ML estimates for known or invented materials (not calculations)

With ML-r2SCAN, quasi-harmonic to first order, we obtain for LuHf3Ta3Sb2O9 (#159) a r2SCAN-calculated average linear thermal expansivity at room temperature of 6.2 ×10⁻⁶ K⁻¹.